# ML estimates for materials that may not exist (not first-principles results)

Within ML-r2SCAN, Ag₂Y₂HfS₆ in R3̄m, rhombohedral is found to have a me*[001] of 1.1 m_0.